Machine-learning estimates, not calculations

According to ML-estimated hybrid DFT (HSE06), the C-Zr pair (C_S–Zr_Mo) in molybdenite (MoS2) in P63/mmc, hexagonal (remark: shallow levels aren't counted) has a transition level ε(1−/2−) measured down from the CBM of 0.87 eV.
At the estimated hybrid DFT (HSE06) level, Li on Ga's site next to Y on Ga's site in wurtzite GaN in P63mc (remark: shallow levels aren't counted) shows a transition level ε(1−/2−) measured down from the CBM of 1.95 eV.